Estimates from a network trained on simulations for known or invented materials.

Crystal; Symmetry; System; Theory; Lattice thermal conductivity without isotope scattering [W m⁻¹ K⁻¹]
Cs2CaLu2AuF13; Pmn21; at 300 K; ML-DFT-r2SCAN; 0.74
SrPtAs2O5; P21/c; at 300 K; ML-DFT-r2SCAN; 1.77